Compound, Symmetry, System, Method, Migration barrier E_m [eV]
CuSb2F12, P-1, "Cu vacancy migration, ion charge: 2, path: the easiest", ML-HSE06 on a learned potential's paths, 1.49
lithium magnesium aluminum phosphide LiMgAl7P8, F-43m, "Al vacancy migration, ion charge: 2, path: the easiest", ML-r²SCAN on a learned potential's paths, 1.62
V-Zn compound VZn4, C2/c, "Zn vacancy migration, path: the easiest", ML-r²SCAN on a learned potential's paths, 0.33
Co-Pd-Zn compound CoPdZn6, P4/mmm, "Co vacancy migration, path: the easiest", ML-r²SCAN on a learned potential's paths, 1.61
V2NH, R-3m, "N vacancy migration, path: the easiest", ML-r²SCAN on a learned potential's paths, 2.73
cesium bismuth antimonide Cs2BiSb, P2_1/c, "Bi vacancy migration, ion charge: 2, path: the easiest", ML-r²SCAN on a learned potential's paths, 0.77
pyrochlore Sn2Ho2O7, -, "Ho vacancy migration, ion charge: 3, path: the easiest", ML-HSE06 on a learned potential's paths, 2.77
yttrium magnesium silicide YMgSi3, Cmcm, "Y vacancy migration, path: the easiest", ML-r²SCAN on a learned potential's paths, 1.72
ThRbS2F, P2_1/m, "diffusion of interstitial F, ion charge: -1, path: the easiest", ML-r²SCAN+rVV10 on a learned potential's paths, 0.56
MgTe, F-43m, "Mg migration by the vacancy mechanism, charge: 2, path: the easiest", ML-r²SCAN on a learned potential's paths, 0.73
Y2OBr2, P-3m1, "O migration by the vacancy mechanism, path: the easiest", ML-r²SCAN+U on a learned potential's paths, 1.77
B2AlSb3, Pna2_1, "diffusion of interstitial Sb, path: the easiest", ML-HSE06 on a learned potential's paths, 0.41
PtInSn, P4/mbm, "Sn migration by the interstitial mechanism, path: the easiest", ML-r²SCAN on a learned potential's paths, 0.48
Hf-Ni-Cu compound HfNiCu2, Pmmn, "diffusion of interstitial Hf, path: the easiest", ML-r²SCAN on a learned potential's paths, 0.96
Pd2SnS12, P1, "S migration by the vacancy mechanism, path: the easiest", ML-r²SCAN on a learned potential's paths, 0.82
Ag2ZnSnS4, Pc, "Ag migration by the vacancy mechanism, charge: 1, path: the easiest", ML-r²SCAN on a learned potential's paths, 0.64
W-Os compound WOs2, I4_1/amd, "diffusion of interstitial Os, path: the easiest", ML-r²SCAN on a learned potential's paths, 0.55
Ga-V compound GaV, Pm-3m, "diffusion of interstitial vanadium, path: the easiest", ML-r²SCAN on a learned potential's paths, 0.49
ordered Ba0.5Sr0.5As, Cm, "diffusion of interstitial As, path: the easiest", ML-r²SCAN on a learned potential's paths, 0.60
Cd2GeO4, R-3, "Cd vacancy migration, ion charge: 2, path: the easiest", ML-HSE06 on a learned potential's paths, 0.73
ordered InAs0.875Sb0.125, F-43m, "In vacancy migration, ion charge: 3, path: the easiest", ML-HSE06 on a learned potential's paths, 1.70
Y3AsBi2, P-3m1, "Bi migration by the vacancy mechanism, path: the easiest", ML-r²SCAN on a learned potential's paths, 2.46
Ce-Ga compound CeGa, I4_1/amd, "Ga vacancy migration, path: the easiest", ML-r²SCAN on a learned potential's paths, 0.79
Ba3(BO3)2, Pnnm, "Ba migration by the vacancy mechanism, charge: 2, path: the easiest", ML-HSE06 on a learned potential's paths, 0.93
lead tin arsenide PbSn3As4, Pm-3m, "Sn vacancy migration, ion charge: 2, path: the easiest", ML-HSE06 on a learned potential's paths, 1.10
Ta-Au compound TaAu2, I4/mmm, "Au vacancy migration, path: the easiest", ML-r²SCAN on a learned potential's paths, 0.68
C6H7Br2N, P2_1/c, "C vacancy migration, ion charge: 3, path: the easiest", ML-HSE06 on a learned potential's paths, 0.84
yttrium manganese aluminum carbide YMn2Al2C, P4/mmm, "diffusion of interstitial Mn, path: the easiest", ML-r²SCAN on a learned potential's paths, 0.81
hafnium tungsten nitride Hf3WN6, Pna2_1, "W vacancy migration, ion charge: 3, path: the easiest", ML-HSE06 on a learned potential's paths, 2.89
Ca5(AlO3)3F, Cm, "F migration by the interstitial mechanism, charge: -1, path: the easiest", ML-r²SCAN on a learned potential's paths, 0.44
thallium silver telluride TlAgTe, P4/nmm, "Ag vacancy migration, ion charge: 1, path: the easiest", ML-HSE06 on a learned potential's paths, 0.25
terbium yttrium oxide Tb3YO6, R-3, "O vacancy migration, ion charge: -2, path: the easiest", ML-r²SCAN on a learned potential's paths, 0.95